Estimates for ideal, clean interfaces

{"formula": "full-Heusler Co2FeAl(110)/orthorhombic InGaN2(100) [wurtzite (11-20)] stack", "xc": "estimated r²SCAN+rVV10", "remark": "this method failed a lab check: work of separation", "work of separation [J/m²]": 2.11}
{"formula": "hexagonal Pt2B(0001)/tetragonal Hf2Ge(101) stack", "xc": "estimated r²SCAN+rVV10", "work of separation [J/m²]": 3.97}
{"formula": "body-centered cubic Na(111)/trigonal CaI2(0001) stack", "xc": "estimated r²SCAN+rVV10", "remark": "this method failed a lab check: work of separation", "work of separation [J/m²]": 0.15}
{"formula": "hexagonal NbN(10-10)/cubic InAs(100) stack", "xc": "estimated r²SCAN+rVV10", "remark": "this method failed a lab check: work of separation", "work of separation [J/m²]": 0.54}
{"formula": "Ca(111) on an α-silicon nitride-structured Si3N4(10−10) substrate", "xc": "estimated r²SCAN+rVV10", "remark": "this method failed its lab check", "work of separation [J/m²]": 2.81}
{"formula": "Li(110) on KCl(001) (rock salt structure)", "xc": "estimated r²SCAN+rVV10", "remark": "this method failed a lab check: a work of adhesion's change between two substrates", "work of separation [J/m²]": 0.27}
{"formula": "Fm-3m Pb(100) on Fm-3m Ar(111)", "xc": "estimated r²SCAN+rVV10", "remark": "this method failed a lab check: work of separation", "work of separation [J/m²]": 0.15}
{"formula": "CuAu-type NbIr(101)/orthorhombic CrB(010) stack", "xc": "estimated r²SCAN+rVV10", "work of separation [J/m²]": 5.23}
{"formula": "hexagonal Co(0001)/tetragonal ZnGeP2(110) stack", "xc": "estimated r²SCAN+rVV10", "remark": "this method failed a lab check: work of separation", "work of separation [J/m²]": 2.72}
{"formula": "cubic ZnSe(110)/rhombohedral RbLaS2(10-11) stack", "xc": "estimated r²SCAN+rVV10", "work of separation [J/m²]": 0.34}
{"formula": "rutile-type CoF2(110)/cubic TlBr(110) stack", "xc": "estimated r²SCAN+rVV10", "work of separation [J/m²]": 0.42}
{"formula": "cubic BaMoO3(110)/cubic MgPd(110) stack", "xc": "estimated r²SCAN+rVV10", "work of separation [J/m²]": 1.39}